compound, symmetry, case, theory, result
MgFeGa₄(0 0 1) surface, "Pmma, no. 51", -, an ML model of the study of adsorption in HSE06+D4 (starting from r2SCAN's structures), E_ads of CO (HSE06+D4) -1.1 eV
Ta3CSe3, R-3, (10-11) surface, ML-r2SCAN, surface energy 0.8 J/m²
Na₂VO₃, "Pnma, no. 62", -, ML-r2SCAN, bulk elastic modulus 66 GPa
monolayer BiOBr on Ca2N, -, -, ML-r2SCAN+rVV10, Wad (unrelaxed) 1.6 J/m²